Surrogate-model predictions

cubic boron arsenide (No. 216), beryllium atom occupying a boron lattice site neighboring a magnesium atom occupying a boron lattice site by surrogate hybrid DFT (HSE06) → binding energy (isolated defects minus complex) for (Be_{B}–Mg_{B})⁰ from Be_{B}⁻¹ + Mg_{B}⁻¹ + 2 h⁺ 0.18 eV
cubic gallium phosphide, zinc atom occupying a gallium lattice site neighboring the nickel interstitial by ML-predicted hybrid DFT (HSE06) → binding energy (isolated defects minus complex) for (Zn_{Ga}–Niᵢ)⁺¹ from Zn_{Ga}⁻¹ + Niᵢ⁺² 0.99 eV
monoclinic hafnium oxide (No. 14), copper atom occupying a hafnium lattice site neighboring a magnesium atom occupying a hafnium lattice site by surrogate hybrid DFT (HSE06) → binding energy (isolated defects minus complex) for (Cu_{Hf}–Mg_{Hf})⁻⁴ from Cu_{Hf}⁻² + Mg_{Hf}⁻² -0.37 eV
periclase (magnesium oxide), cobalt interstitial neighboring the lithium interstitial by ML-estimated hybrid DFT (HSE06) → binding energy (isolated defects minus complex) for (Coᵢ–Liᵢ)⁰ from Coᵢ⁻¹ + Liᵢ⁺¹ 0.8 eV
sinoite (disilicon dinitride oxide), arsenic atom occupying a nitrogen lattice site neighboring a chlorine atom occupying a nitrogen lattice site by estimated hybrid DFT (HSE06) → binding energy (isolated defects minus complex) for neutral pair from neutral constituents 0.48 eV
low quartz (silica), chromium interstitial neighboring an oxygen self-interstitial by ML-hybrid DFT (HSE06) → binding energy (isolated defects minus complex) for (Crᵢ–Oᵢ)⁻¹ from Crᵢ⁺¹ + Oᵢ⁻² 3.39 eV
monoclinic zirconia, hafnium atom occupying a zirconium lattice site neighboring the chlorine interstitial by ML-hybrid DFT (HSE06) → binding energy (isolated defects minus complex) for (Hf_{Zr}–Clᵢ)⁺² from Hf_{Zr}⁰ + Clᵢ⁺² 0.05 eV
zinc-blende indium phosphide, silicon atom occupying an indium lattice site neighboring the cobalt interstitial by ML-hybrid DFT (HSE06) → binding energy (isolated defects minus complex) for neutral pair from neutral constituents -0.29 eV
A-lanthanum oxide, boron atom occupying a lanthanum lattice site neighboring a germanium atom occupying a lanthanum lattice site by surrogate hybrid DFT (HSE06) → binding energy (isolated defects minus complex) for (B_{La}–Ge_{La})⁻³ from B_{La}⁰ + Ge_{La}⁻³ 0.72 eV
4H-silicon carbide (No. 186), fluorine atom occupying a carbon lattice site neighboring an indium atom occupying a carbon lattice site by ML-estimated hybrid DFT (HSE06) → binding energy (isolated defects minus complex) for (F_{C}–In_{C})⁰ from F_{C}⁺¹ + In_{C}⁻¹ 1.98 eV
zinc-blende SiGe (F-43m), Sc on Ge's site next to interstitial H, an ordered alloy by ML-estimated hybrid DFT (HSE06) → binding energy (isolated defects minus complex) for neutral pair from neutral constituents 1.7 eV
wurtzite BeO (P63mc), interstitial Li next to interstitial vanadium (V, which isn't a vacancy) by ML-predicted hybrid DFT (HSE06) → binding energy (isolated defects minus complex) for Fermi level at the conduction band minimum 0.78 eV
rutile titanium dioxide (No. 136), arsenic atom occupying a titanium lattice site neighboring a niobium atom occupying a titanium lattice site by surrogate hybrid DFT (HSE06) → binding energy (isolated defects minus complex) for (As_{Ti}–Nb_{Ti})⁰ from As_{Ti}⁻¹ + Nb_{Ti}⁺¹ 0.11 eV
wurtzite zinc oxide (No. 186), boron atom occupying a zinc lattice site neighboring a sulfur atom occupying an oxygen lattice site by estimated hybrid DFT (HSE06) → binding energy (isolated defects minus complex) for (B_{Zn}–S_{O})⁺¹ from B_{Zn}⁺¹ + S_{O}⁰ 0.39 eV
w-aluminum nitride, manganese atom occupying an aluminum lattice site neighboring a tin atom occupying an aluminum lattice site by ML-hybrid DFT (HSE06) → binding energy (isolated defects minus complex) for Fermi level in the middle of the gap 0.61 eV
β-gallium oxide, chlorine atom occupying an oxygen lattice site neighboring a tungsten atom occupying a gallium lattice site by ML-estimated hybrid DFT (HSE06) → binding energy (isolated defects minus complex) for (Cl_{O}–W_{Ga})⁺³ from Cl_{O}⁺¹ + W_{Ga}⁺² -1.04 eV
α-tin monoxide, fluorine atom occupying an oxygen lattice site neighboring a zirconium atom occupying a tin lattice site by surrogate hybrid DFT (HSE06) → binding energy (isolated defects minus complex) for neutral pair from neutral constituents 0.01 eV
2H-tungsten disulfide, iron atom occupying a tungsten lattice site neighboring the copper interstitial by ML-estimated hybrid DFT (HSE06) → binding energy (isolated defects minus complex) for Fermi level at the conduction band minimum 1.05 eV
diamond-cubic Ge (Fd-3m), Sn on Ge's site next to Zn on Ge's site by ML-estimated hybrid DFT (HSE06) → binding energy (isolated defects minus complex) for (Sn_{Ge}–Zn_{Ge})⁻² from Sn_{Ge}⁰ + Zn_{Ge}⁻² -0.08 eV
zircon (ZrSiO₄), nitrogen atom occupying an oxygen lattice site neighboring a zinc atom occupying a zirconium lattice site by ML-predicted hybrid DFT (HSE06) → binding energy (isolated defects minus complex) for Fermi level at the valence band maximum 2.39 eV
tetragonal strontium titanate, chlorine atom occupying an oxygen lattice site neighboring a zirconium atom occupying a strontium lattice site by ML-predicted hybrid DFT (HSE06) → binding energy (isolated defects minus complex) for (Cl_{O}–Zr_{Sr})⁺² from Cl_{O}⁺¹ + Zr_{Sr}⁺¹ 0.01 eV
alpha-quartz germanium dioxide (No. 152), strontium atom occupying a germanium lattice site neighboring an yttrium atom occupying a germanium lattice site by ML-estimated hybrid DFT (HSE06) → binding energy (isolated defects minus complex) for Fermi level at the conduction band minimum -0.93 eV
zinc-blende cadmium telluride, aluminum atom occupying a cadmium lattice site neighboring a tellurium vacancy by estimated hybrid DFT (HSE06) → binding energy (isolated defects minus complex) for (Al_{Cd}–V_{Te})⁺¹ from Al_{Cd}⁺¹ + V_{Te}⁰ 0 eV
bixbyite In2O3 (Ia-3), interstitial C next to interstitial Cu by estimated hybrid DFT (HSE06) → binding energy (isolated defects minus complex) for neutral pair from neutral constituents 1 eV